The numbers that follow are not calculations or measurements: all are machine-learned estimates of what the specified method would give. Some random noise has been added.

The predicted segregation energy (dopant energy at the best interface site minus that inside the semiconductor) for the Mo_i defect at the buried interface of W-covered Ge(001) (remark: an idealized interface), using ML-predicted r2SCAN, is -3.0 eV.
Within the ML-predicted r2SCAN approximation, the best-site segregation energy for Bi at a site normally held by Si at the boundary between Si(111) and a film of LaCu2 (remark: an idealized interface) takes the value about -1.05 eV.
Within the ML-predicted r2SCAN approximation, the dopant segregation energy for an extra S atom between lattice sites located at the Ge(111)/Gd3Si5 boundary (remark: an idealized interface) takes the value about -4.8 eV.
In the ML-predicted r2SCAN description of Te occupying one Ge site placed at the Ca5Au3-on-Ge(111) interface (remark: an idealized interface), the segregation energy (final minus initial energy as the dopant leaves the semiconductor interior for the best interface site) is about -3.58 eV.
We report the ML-predicted r2SCAN minimum segregation energy (interface minus semiconductor interior, at the most favourable site) for an interface between YPb3 and Ge(001) containing interstitial Nb (remark: an idealized interface) as -1.9 eV.
Note on the amorphous Al0.6Si0.4O1.7/Si(001) interface with a single H interstitial (remark: an idealized interface; a learned potential made the glass): dopant segregation energy (positive if the dopant prefers the semiconductor interior to every interface site) with ML-predicted r2SCAN is -0.7 eV.
In the ML-predicted r2SCAN description of S occupying one Ge site at the interface of Ge(111) with an overlayer of Ru (remark: an idealized interface), the interface segregation energy is -2.7 eV.
